# Values estimated by a neural network (not simulated directly)

We ran ML-r²SCAN+rVV10 with HSE06 band edges on the ZnS(110) (F-43m)/BaSnO₃(100) (Pm-3m) heterojunction and found that its ΔEv (film relative to the substrate) is 1.22 eV.
We ran ML-HSE06 with spin–orbit coupling on the junction between Al₀.₁₂₅Ga₀.₈₇₅As₀.₅₆₂₅Sb₀.₄₃₇₅ and Hg₀.₁₈₇₅Zn₀.₄₃₇₅Mg₀.₃₇₅Se (substrate: InP(110)) (remark: this method failed a lab check) and found that its ΔEv (first layer relative to the second layer) is 1.38 eV.